Machine-learning estimates, not calculations

| compound | space group | system | functional | complex binding energy ((La_Ca-N_F)^{3+} formed from La_Ca^{+} + N_F^{2+}, positive means attraction) [eV] |
|---|---|---|---|---|
| CaF2 | Fm-3m | La on Ca's site next to N on F's site | estimated HSE06 | -0.91 |